the AlAs₁₋ₓSbₓ (x = 0.3125)/In₀.₃₇₅Al₀.₂₅Ga₀.₃₇₅P heterojunction on a (110) AlAs₀.₆₈₇₅Sb₀.₃₁₂₅ substrate was studied in ML-HSE06 + SOC (remark: this method failed a lab check), where its hole barrier from the first layer into the second equals 0.32 eV.
Within ML-r²SCAN+rVV10 with HSE06 band edges, a Mn atom occupying a Hf lattice site in HfS₂ (space group R3̄m) (remark: further charges may be stable) is found to have a transition level above valence band (+1/0) of 0.17 eV.
Within ML-HSE06, the O vacancy in Cu₂BeO₄ (space group Fd3̄m) (remark: further charges may be stable) is found to have a transition level above valence band (+1/0) of 1.23 eV.
Within ML-HSE06, RhPb₁₂Ge₂PO₃₂ (space group Fmmm) is found to have an estimated band gap of 0.15 eV.